Q: What does ML-r²SCAN give for Zr6AlTe2 in P-62m?
A: The estimated band gap is 0.0 eV.

Q: What does ML-r²SCAN give for RuMo2 in Cmcm?
A: The estimated band gap is 0.0 eV.